formula	method	remark	ΔEf [eV per atom]
HfO2–Al2O3–ZrO2 glass (86.9 mol% HfO2, 4.7 mol% Al2O3, 8.4 mol% ZrO2)	ML-r2SCAN+rVV10	a learned potential made the glass	-3.69